Estimates, from a fitted model

Table. ML-estimated static dielectric constant.
MgTiNb1.5V0.5O8 = 23.8
Ca0.94Sr0.06MnO3 (No. 62) = 39.6
Sr5As2N2O15 = 8.7
SrGeWO6 = 17.2
NbNdFe2O6 (No. 12) = 25.0
Cr2Rb5As3Se6O28 = 7.2
CdTi2I2Br8 = 10.0
Eu4P2S = 16.9
EuI0.8Br1.2 (No. 14) = 8.5
SrSi3RuO9 = 7.1
Nb3NdBa3O12 = 42.9
ZnNa2N4O8 = 6.0
Y3SbO7 = 19.7
Y0.4VB0.6O4 = 9.8
Be0.7Cd0.3GeAs2 = 13.1
Mg2Al2O5 = 8.8